# Learned estimates of DFT results for materials that may not exist (not calculations)

BeP₂Sn (I-42d), Sb_{Sn} defect | ML-r2SCAN with HSE06 band edges (remark: further charges may be stable) | E(0/-) - E_VBM 1.60 eV
orthorhombic Y₄GeO₈ (Pnma, #62), Ho-for-Ge substitution | ML-r2SCAN with HSE06 band edges (remark: further charges may be stable; 4f levels left out) | E(0/-) - E_VBM 0.97 eV
Be2SnGeP4 (I-4), Li on Be's site | ML-HSE06 hybrid DFT (remark: further charges may be stable) | E(0/-) - E_VBM 0.04 eV
cubic hafnium tungstate, N_{O} defect | ML-r2SCAN with HSE06 band edges (remark: further charges may be stable) | E(0/-) - E_VBM 2.09 eV
Al₂Te₆Zn₃ (C2), V_{Te} defect | ML-r2SCAN with HSE06 band edges (remark: further charges may be stable) | E(0/-) - E_VBM 1.52 eV
F₈Mg₃ORb₆Se (R-3), C_{O} defect | ML-HSE06 hybrid DFT (remark: further charges may be stable) | E(0/-) - E_VBM 2.97 eV
KMgVO4 (Pnma), P on O's site | ML-r2SCAN with HSE06 band edges (remark: further charges may be stable) | E(0/-) - E_VBM 3.54 eV
Cu₂Ga₂STe₃ (C2), Mg_{Ga} defect | ML-r2SCAN+rVV10 with HSE06 band edges (remark: further charges may be stable) | E(0/-) - E_VBM 0.02 eV
Bi3Al5O12 (Ia-3d), N on O's site | ML-r2SCAN with HSE06 band edges (remark: further charges may be stable) | E(0/-) - E_VBM 1.04 eV
N₄SiSnZn₂ (I-4), Li_{Zn} defect | ML-r2SCAN with HSE06 band edges (remark: further charges may be stable) | E(0/-) - E_VBM 0.48 eV
HgGa4As4Se (R3m), As on Se's site | ML-r2SCAN+rVV10 with HSE06 band edges (remark: further charges may be stable) | E(0/-) - E_VBM 0.15 eV
Ba₂Hf₃O₄₀Sn₉Ti₇ (P-1), V_{Ti} defect | ML-r2SCAN with HSE06 band edges (remark: further charges may be stable) | E(0/-) - E_VBM 1.72 eV
CaSe₃ (P-42₁m), Sb_{Se} defect | ML-r2SCAN+rVV10 with HSE06 band edges (remark: further charges may be stable) | E(0/-) - E_VBM 0.90 eV
I₃Li₂Ni₃O₈ (P1), Hᵢ defect | ML-DD-RSH-CAM (remark: further charges may be stable) | E(0/-) - E_VBM 2.85 eV
BeHg₄Se₈Sr₃ (I-42d), N_{Se} defect | ML-r2SCAN+rVV10 with HSE06 band edges (remark: further charges may be stable) | E(0/-) - E_VBM 0.40 eV
palladium sulfide (PdS) (P4₂/m), N_{S} defect | ML-r2SCAN with HSE06 band edges (remark: further charges may be stable) | E(0/-) - E_VBM 0.66 eV